Task: estimate the ML-r²SCAN result for amorphous Fe57Zr43 oxynitride with 14% N (remark: a learned potential made the glass).
Answer: ε(0) 20.6

Task: estimate the ML-r2SCAN+rVV10 result for monoclinic Al2O3(100) on SrMoO4(001) (remark: this method failed a lab check).
Answer: W_sep 0.91 J m-2

Task: estimate the ML-r2SCAN+rVV10 with HSE06 band edges result for the hydrogen interstitial in Bi3InSn2Se8 (bismuth indium tin selenide) in C2/m, monoclinic (under the most favorable growth conditions for the defect) (remark: further charges may be stable).
Answer: defect formation energy with EF halfway between the VBM and CBM 1.03 eV

Task: estimate the ML-r2SCAN+rVV10 result for ThSc4TcBr6Cl6 in C2/m, monoclinic.
Answer: mh* 4.0 mₑ

Q: What does ML-r²SCAN give for La2RuZn4 in R3m?
A: The E_f is -0.33 eV atom⁻¹.

Task: estimate the ML-r²SCAN result for Ni84Zr16 metallic glass (remark: a learned potential made the glass; the modulus is about 15% above a fully relaxed glass's).
Answer: modulus of elasticity 122 GPa

Q: What does ML-r2SCAN+rVV10 with HSE06 band edges give for Cu(100) on a GeSe(100) substrate (remark: this method failed a lab check)?
A: The Ec − EF at the interface is 0.52 eV.

Task: estimate the ML-r²SCAN result for amorphous Mg60Si19Ti11La10 oxide (remark: a learned potential made the glass).
Answer: ΔEf -3.04 eV atom⁻¹

Task: estimate the ML-r²SCAN result for La3PdGa2 intermetallic in P4/mmm, tetragonal.
Answer: bulk modulus K 60 GPa

Q: What does ML-r2SCAN+rVV10 give for Ta(110) on B-ended TiB2(0001) (aluminium diboride structure) (remark: this method failed a lab check)?
A: The W_sep is 6.57 J m-2.

Q: What does ML-DD-RSH-CAM give for a selenium substitutional on antimony in half-Heusler TaRuSb (remark: further charges may be stable)?
A: The donor level (+/0) above Ev is 1.20 eV.

Task: estimate the ML-r²SCAN result for RbTcO4 (rubidium technetium oxide) in I41/a, tetragonal (remark: without LO-TO splitting).
Answer: highest-frequency Γ mode without LO–TO splitting 963 cm-1

Q: What does ML-HSE give for interstitial H in PtO2N2 in R-3m (remark: further charges may be stable)?
A: The donor level (+/0) above Ev is 2.16 eV.

Q: What does ML-r²SCAN give for Ra3Nb3O6(BO3)2 in P-62m, hexagonal?
A: The bulk modulus K is 134 GPa.

Q: What does ML-r2SCAN on a learned potential's paths give for Ba migration by the interstitial mechanism in Ba4RuTi3O12 in I4mm (charge: 2, path: the easiest)?
A: The migration energy barrier is 0.45 eV.

Q: What does ML-r2SCAN+rVV10 on a learned potential's paths give for F migration by the interstitial mechanism in Ba5As3F in I4/mcm (charge: -1, path: the easiest)?
A: The migration energy barrier is 0.61 eV.

Task: estimate the ML-r2SCAN with HSE06 band edges result for F on O's site in SrNb2O4 in Pbcm (in the growth that favours it most) (remark: further charges may be stable).
Answer: defect formation energy with EF halfway between the VBM and CBM 1.63 eV

Q: What does ML-HSE give for NaTaN2 in P21/c?
A: The predicted band-gap energy is 2.62 eV.

Task: estimate the ML-r2SCAN+rVV10 result for a-(Al2O3)0.577(SrO)0.374(Y2O3)0.049 (remark: a learned potential made the glass).
Answer: mass density 3.53 g cm⁻³

Task: estimate the ML-r²SCAN result for the (001) face of Ti3Nb2N4 (titanium niobium nitride) in I41/a, tetragonal.
Answer: r2SCAN-calculated nitrogen adsorption energy ΔE_N -1.52 eV

Q: What does ML-r²SCAN give for LiRhBi intermetallic in P4/nmm, tetragonal?
A: The shear modulus of elasticity is 20.6 GPa.

Q: What does ML-r²SCAN give for a neutral vacancy on the oxygen sublattice in CaTiO3 (calcium titanium oxide) in P-1, triclinic (oxygen-rich environment)?
A: The formation energy E_f is 6.15 eV.

Task: estimate the ML-r2SCAN+rVV10 result for a-Zr36Ga23Te25Se16 (remark: a learned potential made the glass).
Answer: energy of formation -0.66 eV atom⁻¹

Q: What does ML-HSE give for SnSi2O6 in C2/c, monoclinic?
A: The electronic part of the relative permittivity (εel) is 2.82.